Compound & Space group & Case & Theory & Remark & Result \\
\hline
MgSb$_2$(013) surface & Immm & - & ML-r²SCAN+rVV10 & - & E$_{surf}$ 0.49 J/m2 \\
VNaO$_4$ & C2/c & - & ML-r²SCAN & - & bulk elastic modulus 30.6 GPa \\
Au$_6$Cu$_3$Ga$_4$Ti$_2$ & Pmmm & Au/Cu site exchange, charge: 0 & ML-r²SCAN & - & antisite pair formation energy (nearby sites) -0.01 eV \\
YTeO & Pnma & (101) surface & ML-r²SCAN & - & work function 4.45 eV \\
GaTaO4 & P21212 & temperature: 300 & ML-r²SCAN & - & average lattice thermal conductivity κ$_L$ at 300 K without isotope scattering (Boltzmann transport equation, r2SCAN) 7.1 W/(m K) \\
LaSi/AlGaN$_2$ (0001) interface & - & - & ML-r²SCAN with HSE06 band edges & this method failed a lab check & n-SBH 0.63 eV \\
Zn$_2$RhZr$_3$ & P4/mmm & - & ML-r²SCAN & - & bulk elastic modulus 130 GPa \\
monoclinic Ta$_2$O$_5$ (100) covered by cubic pyrochlore Ca$_2$Ta$_2$O$_7$ (110) & - & - & ML-r²SCAN+rVV10 & this method failed a lab check & work of separation (WoS) 1.23 J/m2 \\
Mn2Co15P11 & Amm2 & - & ML-r²SCAN & - & bulk elastic modulus 208 GPa \\
PdSeF$_6$ & R$\bar{3}$ & - & ML-r²SCAN & - & hole effective mass m$_p$* 1.81 mₑ \\
monolayer PdSe2 on Ca2N & - & - & ML-r²SCAN+rVV10 & - & ideal work of separation (unrelaxed) 2.68 J/m2 \\
Ag2BaSnSe4 (001) deposited on calcium pyrotantalate (100) & - & - & ML-r²SCAN+rVV10 with HSE06 band edges & - & VBO (Ag$_2$BaSnSe$_4$ − Ca$_2$Ta$_2$O$_7$) 1.84 eV \\